Estimated by a model fitted to DFT

When Nb2O5(111)/SnO2(110) is calculated with ML-r²SCAN+rVV10, the work of separation is 0.95 J/m².

When Sr2Ta2O7(010)/KZnF3(110) is calculated with ML-r²SCAN+rVV10, the work of separation is 0.78 J/m².

We ran ML-r²SCAN+rVV10 on MoP2(111)/TiAl3(001) and found that its work of separation is 3.34 J/m².

When a film of Os(0001) on corundum-structured Al2O3(11−20) is calculated with ML-r²SCAN+rVV10 (remark: this method failed a lab check: a work of adhesion's change between two substrates), the work of separation is 1.51 J/m².

We ran ML-r²SCAN+rVV10 on YGe3(010)/Pt2Ge(10-10) and found that its work of separation is 3.34 J/m².

When Rb2S(111)/BaSiO3(001) is calculated with ML-r²SCAN+rVV10, the work of separation is 0.46 J/m².

We ran ML-r²SCAN+rVV10 on P3121 BeF2(10-10) on P-1 HfZrO4(101) [baddeleyite (-101)] and found that its work of separation is 1.73 J/m².

When HfB2(10-11)/Ni(110) is calculated with ML-r²SCAN+rVV10, the work of separation is 3.82 J/m².

When Fd-3m LaNi2(110) on Fm-3m Rb2PtCl6(110) is calculated with ML-r²SCAN+rVV10 (remark: this method failed a lab check: work of separation), the work of separation is 2.74 J/m².

When a film of Sr(001) on Pb-terminated PbTiO3(100) is calculated with ML-r²SCAN+rVV10 (remark: this method failed a lab check: a work of adhesion's change between two substrates), the work of separation is 0.97 J/m².

When RuO2(100)/SrCN2(01-12) is calculated with ML-r²SCAN+rVV10 (remark: this method failed a lab check: work of separation), the work of separation is 0.93 J/m².

When P6/mmm YSi2(11-20) on P-6m2 WC(10-10) is calculated with ML-r²SCAN+rVV10, the work of separation is 2.61 J/m².

We ran ML-r²SCAN+rVV10 on CoSi2(111)/LaTe(100) and found that its work of separation is 1.84 J/m².

We ran ML-r²SCAN+rVV10 on Nb21S8(100)/AgCd2GaS4(010) (remark: this method failed a lab check: work of separation) and found that its work of separation is 1.94 J/m².

When P63/mmc CuS(0001) on P6/mmm BaAg5(0001) is calculated with ML-r²SCAN+rVV10, the work of separation is 1.76 J/m².

When P213 CoSi(110) on Fm-3m Pt(111) is calculated with ML-r²SCAN+rVV10, the work of separation is 4.09 J/m².

When OsP2(010)/trigonal La2O3(0001) is calculated with ML-r²SCAN+rVV10, the work of separation is 1.11 J/m².

We ran ML-r²SCAN+rVV10 on Pr2O2S(0001)/SrY2O4(100) and found that its work of separation is 0.82 J/m².

When YRh2(100)/CaWO4(001) is calculated with ML-r²SCAN+rVV10 (remark: this method failed a lab check: work of separation), the work of separation is 1.59 J/m².

When P63/mmc Ti(0001) on I-42d CdGeAs2(100) is calculated with ML-r²SCAN+rVV10 (remark: this method failed a lab check: work of separation), the work of separation is 3.22 J/m².

When HoHg(100)/AlGaAs2(001) [zincblende (100)] is calculated with ML-r²SCAN+rVV10 (remark: this method failed a lab check: work of separation), the work of separation is 2.66 J/m².

We ran ML-r²SCAN+rVV10 on I4/mmm TiAl3(112) on P63/mmc C(0001) and found that its work of separation is 0.33 J/m².

We ran ML-r²SCAN+rVV10 on TaS2(0001)/Mg2Si(111) (remark: this method failed a lab check: work of separation) and found that its work of separation is 1.17 J/m².

When RuB2(110)/Cu2SiSe3(010) is calculated with ML-r²SCAN+rVV10 (remark: this method failed a lab check: work of separation), the work of separation is 1.78 J/m².

When Zr(10-11)/TaRuSb(100) is calculated with ML-r²SCAN+rVV10 (remark: this method failed a lab check: work of separation), the work of separation is 3.23 J/m².

We ran ML-r²SCAN+rVV10 on LiGa(100)/RuSe2(100) (remark: this method failed a lab check: work of separation) and found that its work of separation is 1.75 J/m².

When R-3c Ni3C(10-14) on Fm-3m NbC(100) is calculated with ML-r²SCAN+rVV10, the work of separation is 3.35 J/m².

When RhTe(10-10)/ThSe(100) is calculated with ML-r²SCAN+rVV10, the work of separation is 1.7 J/m².

When RuB2(100)/Mo(111) is calculated with ML-r²SCAN+rVV10, the work of separation is 4.82 J/m².

When NdS(100)/Al(111) is calculated with ML-r²SCAN+rVV10, the work of separation is 1.25 J/m².

We ran ML-r²SCAN+rVV10 on P-3m1 CaMg2As2(10-11) on Pnma Ca2SiO4(100) and found that its work of separation is 1 J/m².

We ran ML-r²SCAN+rVV10 on Pt(110)/Si2CN4(100) (remark: this method failed a lab check: work of separation) and found that its work of separation is 1.81 J/m².